# Neural-network predictions for real and hypothetical materials

With ML-r2SCAN and r2SCAN+rVV10, we obtain for CsTlAl2Cl8 in R-3 an electronic permittivity of 2.68. With ML-RPBE, we obtain for the (102) surface of V2Zn3Pt6Se10 in I-4 an adsorption energy of Cl by RPBE of -0.65 eV. Calculations on amorphous Ti50Hf28Mo22 oxide with ML-r2SCAN (remark: a learned potential made the glass) yield a static dielectric constant of 22.0. Calculations on Ba3W2O9(11-20) [R-3c] with a ThRh3(111) [Pm-3m] overlayer with ML-r2SCAN+rVV10 with HSE06 band edges (remark: this method failed a lab check) yield an electron barrier of 1.01 eV. With ML-HSE06, we obtain for NiC8H12S4 in P-1 an estimated band gap of 0.96 eV. Calculations on amorphous 61ZnO-33SiO2-6SnO2 (mol%) with ML-r2SCAN (remark: a learned potential made the glass) yield a static dielectric constant of 9.4. Calculations on Rb4Zr2BeF14 in P21 with ML-HSE06 yield an estimated band gap of 8.64 eV. Calculations on Zn2Be3Si5N10 in I212121 with ML-r2SCAN yield a formation energy of -1.17 eV/atom. With ML-r2SCAN+rVV10, we obtain for Bi2CuInSe5 in P1 (at 300 K) an isotopically pure lattice thermal conductivity of 0.88 W/(m K). With ML-r2SCAN+rVV10, we obtain for amorphous Al37Si31B17Zr15 oxynitride with 45% N (remark: a learned potential made the glass) a Young's modulus of 148 GPa. With ML-r2SCAN, we obtain for Ti5Rh4Pt in P4/mmm a formation energy of -0.81 eV/atom. With ML-r2SCAN+rVV10 with HSE06 band edges, we obtain for the MgO2H2(0001) [P-3m1]/Al2O3(01-12) [R-3c] heterointerface a valence offset (film less substrate) of -1.03 eV.